Estimated by a model fitted to DFT

crystal & space group & system & functional & result \\
\hline
3C-silicon carbide & F$\bar{4}$3m & N dopant on a C site paired with the Li interstitial ($\mathrm{N_{C}}$–$\mathrm{Li_{i}}$) & ML-estimated HSE06 & binding energy (positive if they attract) (N_C(+1) + Li_i(+1) → N_C–Li_i(+2)) -0.56 eV \\
hafnium oxide (HfO$_{2}$) & Pca2$_{1}$ & S dopant on an O site paired with a Sr dopant on a Hf site (SO–SrHf) & ML-predicted HSE06 & binding energy (positive if they attract) (S_O(+4) + Sr_Hf(-2) → S_O–Sr_Hf(+2)) 2.44 eV \\
wurtzite gallium nitride & - & Si dopant on a Ga site paired with the Cu interstitial ($\mathrm{Si_{Ga}}$–$\mathrm{Cu_{i}}$) & ML-HSE06 & binding energy (positive if they attract) (Si_Ga(+1) + Cu_i(-1) → Si_Ga–Cu_i(0)) 0.83 eV \\
w-aluminum nitride & - & Mn dopant on an Al site paired with a Zr dopant on an Al site (MnAl–ZrAl) & estimated HSE06 & binding energy (positive if they attract) (Mn_Al(0) + Zr_Al(+1) → Mn_Al–Zr_Al(+1)) 0.22 eV \\
HZO (HfZrO$_{4}$) & Pc & Re dopant on a Hf site paired with the Co interstitial ($\mathrm{Re_{Hf}}$–$\mathrm{Co_{i}}$), ordered arrangement of the alloy atoms & ML-HSE06 & binding energy (positive if they attract) (Re_Hf(-2) + Co_i(-1) → Re_Hf–Co_i(-3)) 0.92 eV \\
GaSb & F-43m & Re migration by the vacancy mechanism, zinc-blende, on Ga's site, paired with a vacancy of Ga, charge 0 & surrogate r2SCAN & migration barrier 1.76 eV \\
fluorite calcium fluoride & - & O dopant on a F site paired with the Cl interstitial ($\mathrm{O_{F}}$–$\mathrm{Cl_{i}}$) & ML-estimated HSE06 & binding energy (positive if they attract) (between neutral defects) 1.14 eV \\
copper (Cu) & Fm$\bar{3}$m & diffusion of the $\mathrm{K_{Cu}}$-$\mathrm{Va_{Cu}}$ complex, fcc & estimated r2SCAN & migration barrier 1.21 eV \\